Machine-learning estimates, not calculations

ML-estimated r2SCAN+rVV10 run on Fm-3m Ir(111) on I4/mmm MoSi2(001) finished: work of separation per unit area = 4.69 J m-2
ML-estimated r2SCAN+rVV10 run on P63/m Nb3S4(11-20) on Pm-3n V3Ge(111) finished: work of separation per unit area = 2.53 J m-2
ML-estimated r2SCAN+rVV10 run on ThSe(100)/ZnCr2O4(100) (remark: this method failed a lab check: work of separation) finished: work of separation per unit area = 3.29 J m-2
ML-estimated r2SCAN+rVV10 run on P6222 NbSi2(0001) on Cmcm HfGe2(021) finished: work of separation per unit area = 2.29 J m-2